Surrogate-model predictions

Calculations on As on Ge's site next to interstitial Mn in diamond-cubic Ge in Fd-3m with surrogate HSE06 yield a binding energy (positive if they attract) (As_Ge(+1) + Mn_i(0) → As_Ge–Mn_i(+1)) of 0.14 eV.

With ML-estimated HSE06, we obtain for a Re–Sr defect pair (Re<sub>Hf</sub>–Sr<sub>Hf</sub>) in baddeleyite-type HfO<sub>2</sub> a binding energy (positive if they attract) (between neutral defects) of 5.03 eV.

Calculations on Mg replacing Ga complexed with vanadium in an interstitial position in ZB GaAs with estimated HSE06 yield a binding energy (positive if they attract) (Mg_Ga(-1) + vanadium_i(+1) → Mg_Ga–vanadium_i(0)) of 0.54 eV.

With ML-predicted HSE06, we obtain for a C–O defect pair (C<sub>La</sub>–O<sub>La</sub>) in hexagonal La<sub>2</sub>O<sub>3</sub> in #164 a binding energy (positive if they attract) (C_La(+1) + O_La(+2) → C_La–O_La(+3)) of 1.06 eV.

With estimated HSE06, we obtain for Si on Al's site next to Si on Al's site in alpha-Al2O3 in R-3c a binding energy (positive if they attract) (Si_Al(-1) + Si_Al(+1) → Si_Al–Si_Al(0)) of 1.1 eV.

With ML-HSE06, we obtain for an Al–Mn defect pair (Al<sub>Zn</sub>–Mn<sub>Zn</sub>) in wurtzite ZnO a binding energy (positive if they attract) (Fermi level at the conduction band's bottom) of 0.08 eV.

With ML-estimated HSE06, we obtain for a Ca–Na defect pair (Ca<sub>Al</sub>–Na<sub>i</sub>) in wurtzite AlN in #186 a binding energy (positive if they attract) (Ca_Al(0) + Na_i(+1) → Ca_Al–Na_i(+1)) of 0.41 eV.

Calculations on a Ge–Zn defect pair (Ge<sub>In</sub>–Zn<sub>In</sub>) in zinc blende InP with surrogate HSE06 yield a binding energy (positive if they attract) (between neutral defects) of 1.63 eV.